Approximate values: calculated results with some random noise added.

For F on O's site next to Mg on Zn's site in wurtzite ZnO (P63mc), we find the approximate r2SCAN E(d = 3.23 Å) − E(nearest pair) for q = +1 (lowest found) to be 0.2 eV.
Note on the V(As)–Hᵢ center in zincblende AlAs (F4̄3m): (−/2−) defect level above the top of the valence band with approximate r2SCAN is 1.8 eV.
As for cubic PbS(100) deposited on monoclinic XeF₃(111̄), the conduction-band offset (film minus the substrate) with approximate r2SCAN+rVV10 with HSE06 band edges comes out at -0.04 eV.
Turning to the GaN–GaTaO₄ interface (remark: a learned potential made the glass), the approximate r2SCAN with hybrid band edges valence-band offset (semiconductor minus the insulator) amounts to 1.6 eV.
The value we adopt for the approximate HSE06 migration barrier for 3D diffusion of interstitial Pd (Pdᵢ) diffusion in zincblende CdTe (F4̄3m, q=0) is about 0.25 eV.
The short answer is that the approximate HSE06 E_seg (from bulk Ge) for Si in place of Ge at the interface of GaAs on Ge(110) (1.46×10¹⁴ per cm²) is -0.09 eV.
The migration barrier for 3D diffusion obtained with approximate HSE06 for interstitial Co (Coᵢ) diffusion in rocksalt MgO (Fm3̄m, q=+1, unpaired electrons: 2) is 0.21 eV.
Entry for rhombohedral KLaO₂(101̄4) deposited on monoclinic AlGa₃N₄(010) [wurtzite (11-20)]: approximate r2SCAN+rVV10 with HSE06 band edges conduction-band offset (film minus the substrate) = -0.37 eV.
For the binding energy (isolated defects minus complex) for neutral defects for the Fe(Ga)–Fᵢ center in alpha-GaN (remark: Fe_Ga–F_i can rearrange into a lower defect; F_i can rearrange into a lower defect), the approximate HSE06 value is 0.27 eV.
For the free energy of grain boundary segregation of Ti in Ir at 450 K, approximate r2SCAN yields about -0.3 eV.
The approximate r2SCAN number for the highest solute-jump saddle-point energy Esp of Mn migration by the vacancy mechanism in Al (Fm-3m, fcc, on Al's site, paired with a vacancy of Al) is 1.2 eV.
With exchange and correlation described by approximate HSE06, the binding energy (isolated defects minus complex) for neutral defects for Ga on Al's site next to Si on Al's site in α-Al2O3 (R-3c) is 0.37 eV.
Property: (−/3−) defect level above the top of the valence band; system: the La(Hf)–Mg(Hf) center in polar orthorhombic HfO₂ (Pca2₁); approximate HSE06 value: 1.8 eV.
Checked the approximate r2SCAN vacancy–solute binding energy (positive values indicate attraction) for vacancy-mediated Zn diffusion on the W sublattice in bcc W (Im3̄m) and got about 0.28 eV.
System: the heterojunction formed by GaP on (001)-oriented Si; functional: approximate HSE06; conduction-band offset (GaP minus Si): 0.21 eV.
